Machine-learning estimates, not calculations

Pm-3m SrMg(111) on I4/mmm Pa(101)
functional: estimated r²SCAN+rVV10
work of separation: 1.98 J m⁻²

P4/mbm Mo3B2(100) on Fm-3m Ni(100)
functional: estimated r²SCAN+rVV10
work of separation: 4.83 J m⁻²

hexagonal Be(10$\bar{1}$0) deposited on rock-salt LuN(100)
functional: estimated r²SCAN+rVV10
remark: this method failed a lab check: work of separation
work of separation: 1.72 J m⁻²

cubic Cu$_{3}$Au(111) deposited on SnSe(100) [Pnma]
functional: estimated r²SCAN+rVV10
remark: this method failed a lab check: work of separation
work of separation: 1.1 J m⁻²

Sc(0001) on orthorhombic perovskite-type YAlO$_{3}$(001)
functional: estimated r²SCAN+rVV10
remark: this method failed a lab check: a work of adhesion's change between two substrates
work of separation: 2.52 J m⁻²

CoAl(110) on scheelite-type CaMoO$_{4}$(001)
functional: estimated r²SCAN+rVV10
remark: this method failed a lab check: a work of adhesion's change between two substrates
work of separation: 1.06 J m⁻²

monoclinic Nb$_{2}$Se(001) deposited on hexagonal CdS(11$\bar{2}$0)
functional: estimated r²SCAN+rVV10
remark: this method failed a lab check: work of separation
work of separation: 0.62 J m⁻²

tetragonal ZrH$_{2}$(112) deposited on tetragonal MnAl(001)
functional: estimated r²SCAN+rVV10
work of separation: 2.73 J m⁻²

cubic ScPd$_{3}$(111) deposited on cubic Ir(111)
functional: estimated r²SCAN+rVV10
work of separation: 4.52 J m⁻²

hexagonal AuSn(0001) deposited on trigonal AgScSe$_{2}$(0001)
functional: estimated r²SCAN+rVV10
remark: this method failed a lab check: work of separation
work of separation: 1.17 J m⁻²

trigonal PtSe$_{2}$(0001) deposited on fcc Al(111)
functional: estimated r²SCAN+rVV10
work of separation: 0.73 J m⁻²

fcc Pd(111) deposited on tetragonal GeO$_{2}$(110)
functional: estimated r²SCAN+rVV10
remark: this method failed a lab check: work of separation
work of separation: 1.16 J m⁻²

Fm-3m TiN(100) on C2/m In2Ge2O7(010)
functional: estimated r²SCAN+rVV10
remark: this method failed a lab check: work of separation
work of separation: 1.38 J m⁻²

fcc Ag(110) deposited on proustite Ag$_{3}$AsS$_{3}$(11$\bar{2}$0)
functional: estimated r²SCAN+rVV10
remark: this method failed a lab check: work of separation
work of separation: 1.26 J m⁻²

cubic NiAl(110) deposited on hexagonal Tb(10$\bar{1}$1)
functional: estimated r²SCAN+rVV10
work of separation: 2.63 J m⁻²

orthorhombic Pd$_{3}$B(001) deposited on tetragonal Zr$_{5}$Te$_{4}$(100)
functional: estimated r²SCAN+rVV10
work of separation: 1.51 J m⁻²

orthorhombic BiTi$_{8}$O$_{7}$(010) deposited on tetragonal BiOF(001)
functional: estimated r²SCAN+rVV10
remark: this method failed a lab check: work of separation
work of separation: 0.85 J m⁻²

cubic LaZn(110) deposited on pyroxene-type BiGaO$_{3}$(001)
functional: estimated r²SCAN+rVV10
remark: this method failed a lab check: work of separation
work of separation: 2.35 J m⁻²

WC-type MoP(10$\bar{1}$1) deposited on cubic AuZn(100)
functional: estimated r²SCAN+rVV10
work of separation: 3.02 J m⁻²

P21/c MoO2(010) on P63/mmc Zr2N2S(0001)
functional: estimated r²SCAN+rVV10
remark: this method failed a lab check: work of separation
work of separation: 1.14 J m⁻²

Td-WTe$_{2}$(001) deposited on fcc Ni(100)
functional: estimated r²SCAN+rVV10
work of separation: 1.6 J m⁻²

oP$_{10}$-CrB$_{4}$(100) deposited on α2-Ti$_{3}$Al(20$\bar{2}$1)
functional: estimated r²SCAN+rVV10
work of separation: 6.74 J m⁻²

Pnma Ir2Si(010) on Pm-3n Nb3Pt(110)
functional: estimated r²SCAN+rVV10
work of separation: 5.06 J m⁻²

hcp Lu(0001) deposited on cubic BaF$_{2}$(110)
functional: estimated r²SCAN+rVV10
remark: this method failed a lab check: work of separation
work of separation: 0.95 J m⁻²

tetragonal Ti$_{5}$Te$_{4}$(100) deposited on cubic YB$_{12}$(110)
functional: estimated r²SCAN+rVV10
work of separation: 1.27 J m⁻²

Pt$_{3}$Sn(111) on rock salt-type VC(110)
functional: estimated r²SCAN+rVV10
remark: this method has passed no lab check, and failed one on pairs that react
work of separation: 3.69 J m⁻²

orthorhombic Ni$_{3}$B(001) deposited on monoclinic TiO(201)
functional: estimated r²SCAN+rVV10
work of separation: 3.41 J m⁻²

Cmcm ZrSi(111) on P-3m1 PtSe2(0001)
functional: estimated r²SCAN+rVV10
work of separation: 1.06 J m⁻²

bcc Li(100) deposited on orthorhombic SrRuO$_{3}$(010)
functional: estimated r²SCAN+rVV10
work of separation: 3.32 J m⁻²

tetragonal K₂PtCl₄(100)/rhombohedral TlErS₂(0001) interface
functional: estimated r²SCAN+rVV10
work of separation: 0.36 J m⁻²

orthorhombic Ti$_{6}$Ge$_{5}$(011) deposited on trigonal BaMg$_{2}$Bi$_{2}$(10$\bar{1}$1)
functional: estimated r²SCAN+rVV10
remark: this method failed a lab check: work of separation
work of separation: 1.31 J m⁻²

Pm-3m Cu3Au(100) on I41md TaAs(001)
functional: estimated r²SCAN+rVV10
work of separation: 3.84 J m⁻²